Formula & Method & Remark & Hole barrier from the first layer into the second [eV] \\
\hline
interface of Ga₀.₃₁₂₅Al₀.₆₈₇₅Sb with In₀.₁₂₅Al₀.₈₇₅As₀.₅Sb₀.₅ on a (001) InAs substrate & ML-HSE06 + SOC & this method failed a lab check & 0.34 \\
interface of Mg₀.₈₇₅Hg₀.₁₂₅Se with Al₀.₅Ga₀.₅As₀.₂₅Sb₀.₇₅ on a (110) Al₀.₀₆₂₅Ga₀.₉₃₇₅Sb substrate & ML-HSE06 + SOC & this method failed a lab check & -1.84 \\
Zn0.375Cd0.625Se/Al0.5Ga0.5As0.25Sb0.75 on GaSb(001) & ML-HSE06 + SOC & this method failed a lab check & -1.12 \\
interface of Ga₀.₅In₀.₅P with In₀.₁₂₅Ga₀.₈₇₅As₀.₆₈₇₅Sb₀.₃₁₂₅ on a (001) GaAs substrate & ML-HSE06 + SOC & this method failed a lab check & -0.99 \\
interface of Zn₀.₂₅Cd₀.₇₅S₀.₅Se₀.₅ with InP on a (001) InP substrate & ML-HSE06 + SOC & this method failed a lab check & -0.57 \\
interface of Zn₀.₈₇₅Mg₀.₁₂₅S₀.₂₅Te₀.₇₅ with Al₀.₅In₀.₅As on a (110) InP substrate & ML-HSE06 + SOC & this method failed a lab check & -0.03 \\
interface of In₀.₈₇₅Ga₀.₁₂₅As₀.₈₇₅P₀.₁₂₅ with In₀.₇₅Al₀.₂₅As₀.₇₅P₀.₂₅ on a (001) Al₀.₁₈₇₅Ga₀.₈₁₂₅Sb substrate & ML-HSE06 + SOC & this method failed a lab check & 0.10 \\
interface of Al₀.₃₁₂₅In₀.₆₈₇₅As with Al₀.₈₇₅Ga₀.₁₂₅As₀.₉₃₇₅Sb₀.₀₆₂₅ on a (001) InP substrate & ML-HSE06 + SOC & this method failed a lab check & 0.12 \\
interface of Al₀.₆₂₅Ga₀.₃₇₅As₀.₀₆₂₅Sb₀.₉₃₇₅ with Ga₀.₂₅In₀.₇₅As on a (001) InP substrate & ML-HSE06 + SOC & this method failed a lab check & 0.51 \\
interface of Ge₀.₅Si₀.₅ with Si₀.₄₃₇₅Ge₀.₅₃₁₂₅Sn₀.₀₃₁₂₅ on a (110) Si substrate & ML-HSE06 + SOC & this method failed a lab check & -0.15 \\
ZnTe/CdS0.1875Se0.3125Te0.5 on CdTe(001) & ML-HSE06 + SOC & this method failed a lab check & 0.38 \\
interface of Ge₀.₅Si₀.₅ with AlSb₀.₄₃₇₅As₀.₅₆₂₅ on a (001) InP substrate & ML-HSE06 + SOC & this method failed a lab check & 0.48 \\